Estimated by a model fitted to DFT

According to ML-predicted HSE06, one H atom in an interstitial position with the N-on-Ga substitution as its nearest neighbour in α-GaN (remark: shallow levels aren't counted) has a transition level above valence band (0/-1) of 3.02 eV.
At the ML-estimated HSE06 level, the Mn_i defect paired with interstitial Cl at nearest-neighbour distance in diamond cubic Si (remark: shallow levels aren't counted) shows a +2/+1 thermodynamic level (from VBM) of 0.51 eV.
At the ML-HSE06 level, P on Al's site next to interstitial Cu in α-Al2O3 (remark: shallow levels aren't counted) shows a ε(+3/+1) referenced to the valence band edge of 4.07 eV.
According to ML-HSE06, a complex of a vacant Hf site and a Na atom at an interstitial site in monoclinic HfO2 (remark: shallow levels aren't counted) has a thermodynamic -1/-3 level above the valence band of 1.82 eV.
At the surrogate HSE06 level, Li on Mo's site next to a vacancy of Mo in 2H-MoS2 (remark: shallow levels aren't counted) shows a thermodynamic -1/-2 level above the valence band of 0.66 eV.
According to ML-HSE06, one Na atom in an interstitial position with an interstitial Ni atom as its nearest neighbour in 3C-SiC (F-43m) (remark: shallow levels aren't counted) has a E(+2/+1) − E_VBM of 0.41 eV.
According to ML-estimated HSE06, a complex of W substituting for La and the Nb_Al substitutional defect at nearest-neighbour separation in rhombohedral LaAlO3 (R-3c) (remark: shallow levels aren't counted) has a thermodynamic +5/+4 level above the valence band of 2.27 eV.
According to ML-estimated HSE06, the first-neighbour pair formed by substitutional Mg on the B site and the C_i defect in BN (F-43m) (remark: shallow levels aren't counted) has a -1/-2 ionization level above the VBM of 4.97 eV.
According to ML-HSE06, a Li atom at an interstitial site beside substitutional Si on the Sc sublattice in bixbyite Sc2O3 (remark: shallow levels aren't counted) has a transition level above valence band (0/-2) of 5.54 eV.
At the ML-HSE06 level, Cl on As's site next to In on Ga's site in zinc-blende GaAs (remark: shallow levels aren't counted) shows a +2/0 level relative to the VBM of 0.89 eV.
According to ML-estimated HSE06, the 1NN complex of Zr substituting for Be with B on the Be sublattice in wurtzite BeO (remark: shallow levels aren't counted) has a transition level above valence band (-3/-4) of 9.2 eV.
According to ML-predicted HSE06, the C_O-N_O pair in alpha-quartz GeO2 (P3121) (remark: shallow levels aren't counted) has a position of the 0/-1 level above the VBM of 4.31 eV.
According to estimated HSE06, one N atom in an interstitial position in the first coordination shell of N at a site normally held by O in alpha-quartz SiO2 (remark: shallow levels aren't counted) has an energy of the 0/-2 transition above the valence band top of 5.59 eV.
According to ML-HSE06, the C_N substitutional defect in the first coordination shell of substitutional Te on the N site in wurtzite AlN (remark: shallow levels aren't counted) has a position of the +2/+1 level above the VBM of 1.16 eV.
At the ML-estimated HSE06 level, Ga at a P site beside As on the In site in zinc-blende InP (remark: shallow levels aren't counted) shows a transition level for +2/+1 relative to the VBM of 0.25 eV.
According to ML-estimated HSE06, the B_W-Zr_W complex in tungstenite (WS2) (P63/mmc) (remark: shallow levels aren't counted) has a transition level above valence band (-1/-2) of 0.61 eV.
According to surrogate HSE06, C occupying one Cu site directly beside substitutional F on the O site in cuprite Cu2O (remark: shallow levels aren't counted) has a transition level above valence band (0/-1) of 1.89 eV.
At the ML-predicted HSE06 level, a nearest-neighbor pair of a F_i interstitial and copper at a tin site in cassiterite (SnO2) (remark: shallow levels aren't counted) shows a transition level above valence band (+1/0) of 0.28 eV.
According to ML-HSE06, O on C's site next to Pd on C's site in diamond (remark: shallow levels aren't counted) has a -1/-2 level relative to the VBM of 4.27 eV.
At the ML-estimated HSE06 level, rhenium substituting for zirconium next to an extra, interstitial chromium atom in monoclinic ZrO2 (remark: shallow levels aren't counted) shows an energy of the +2/+1 transition above the valence band top of 3.25 eV.
According to surrogate HSE06, Fe on Ga's site next to Hf on Ga's site in β-Ga2O3 (remark: shallow levels aren't counted) has a +1/0 thermodynamic level (from VBM) of 3.24 eV.
At the surrogate HSE06 level, La on Y's site next to Ta on Y's site in cubic Y2O3 (remark: shallow levels aren't counted) shows an energy of the +2/+1 transition above the valence band top of 4.39 eV.
According to estimated HSE06, the Ga_Zn-Nb_Zn complex in crystalline InGaZnO4, with Ga and Zn ordered in rows (remark: shallow levels aren't counted) has a thermodynamic charge transition level (+4/+3) from the valence band of 1.86 eV.
At the ML-predicted HSE06 level, the Mg_In-O_i complex in bixbyite In2O3 (Ia-3) (remark: shallow levels aren't counted) shows a (+1/0) level measured from the valence band maximum of 1.21 eV.
At the estimated HSE06 level, Hf substituting for Ti next to Lu substituting for Ti in anatase TiO2 (remark: shallow levels aren't counted) shows a +1/0 level relative to the VBM of 0.85 eV.
According to ML-HSE06, a K interstitial beside substitutional F on the O sublattice in HfZrO4 (Pc) (an ordered alloy) (remark: shallow levels aren't counted) has a E(+2/0) − E_VBM of 4.95 eV.
At the ML-predicted HSE06 level, the 1NN complex of substitutional Al on the Ge site with a single Zn atom replacing Ge in diamond-cubic Ge (Fd-3m) (remark: shallow levels aren't counted) shows a transition level above valence band (-2/-3) of 0.52 eV.
At the ML-HSE06 level, the V_Mg-V_Mg complex in rock-salt MgO (remark: shallow levels aren't counted) shows a transition level above valence band (0/-1) of 1.01 eV.
At the surrogate HSE06 level, B at a site normally held by Si and the I_N substitutional defect side by side in beta-Si3N4 (P63/m) (remark: shallow levels aren't counted) shows an energy of the +1/-1 transition above the valence band top of 4.2 eV.
At the estimated HSE06 level, substitutional Ag on the Ge site and substitutional Ga on the Ge site side by side in zinc-blende SiGe (F-43m) (an ordered alloy) (remark: shallow levels aren't counted) shows a ε(0/-1) − E_V of 0.24 eV.
At the ML-predicted HSE06 level, the 1NN complex of As at a site normally held by Cd with one Si atom in place of a host Cd atom in zinc-blende CdTe (F-43m) (remark: shallow levels aren't counted) shows a transition level above valence band (+3/+1) of 0.63 eV.
At the ML-HSE06 level, a vacancy on the oxygen site paired with the silicon vacancy in hafnon (HfSiO4) (remark: shallow levels aren't counted) shows a (-3/-4) level measured from the valence band maximum of 5.72 eV.